amorphous (In2O3)0.551(Al2O3)0.318(SnO2)0.131 / ML-r²SCAN+rVV10 (remark: a learned potential made the glass) / mass density: 5.77 g cm⁻³
amorphous Co75Ta17Fe8 (at.%) / ML-r2SCAN meta-GGA (remark: a learned potential made the glass) / mass density: 10.91 g cm⁻³
amorphous Sb48Fe21S31 / ML-r²SCAN+rVV10 (remark: a learned potential made the glass) / mass density: 5.32 g cm⁻³
amorphous Ge90Zn10 / ML-r²SCAN+rVV10 (remark: a learned potential made the glass) / mass density: 5.42 g cm⁻³
amorphous (ZrO2)0.492(TiO2)0.439(La2O3)0.07 / ML-r²SCAN+rVV10 (remark: a learned potential made the glass) / mass density: 5.04 g cm⁻³
amorphous ZnO–In2O3–Ga2O3 (63.9 mol% ZnO, 23.8 mol% In2O3, 12.2 mol% Ga2O3) / ML-r²SCAN+rVV10 (remark: a learned potential made the glass) / mass density: 6.04 g cm⁻³
amorphous Sn9As42Sb8Te41 (at.%) / ML-r²SCAN+rVV10 (remark: a learned potential made the glass) / mass density: 5.56 g cm⁻³
amorphous Ge45Si17Sb38 (at.%) / ML-r²SCAN+rVV10 (remark: a learned potential made the glass) / mass density: 5.32 g cm⁻³
amorphous Si44N30B26 oxide / ML-r²SCAN+rVV10 (remark: a learned potential made the glass) / mass density: 2.53 g cm⁻³
amorphous (WO3)0.86(HfO2)0.14 / ML-r²SCAN+rVV10 (remark: a learned potential made the glass) / mass density: 5.66 g cm⁻³
amorphous (Bi2O3)0.505(Nb2O5)0.297(ZrO2)0.198 / ML-r²SCAN+rVV10 (remark: a learned potential made the glass) / mass density: 6.96 g cm⁻³
amorphous In16Ge36Te34Se14 (at.%) / ML-r²SCAN+rVV10 (remark: a learned potential made the glass) / mass density: 5.55 g cm⁻³
amorphous Zr0.61Te0.36Si0.03O1.41N0.4 / ML-r²SCAN+rVV10 (remark: a learned potential made the glass) / mass density: 5.44 g cm⁻³
amorphous Co48B48Fe4 / ML-r2SCAN meta-GGA (remark: a learned potential made the glass) / mass density: 7.33 g cm⁻³
amorphous B48As29Ba23 oxide / ML-r²SCAN+rVV10 (remark: a learned potential made the glass) / mass density: 3.82 g cm⁻³
amorphous Y53Hf33Zr14 oxide / ML-r²SCAN+rVV10 (remark: a learned potential made the glass) / mass density: 6.67 g cm⁻³